{"formula": "Hf7InNaO16", "sg": "P1", "xc": "ML-HSE", "predicted band gap [eV]": 5.31}
{"formula": "ML TiS3 supported on Cu(111)", "xc": "ML-r2SCAN+rVV10", "unrelaxed work of separation [J/m²]": 1.35}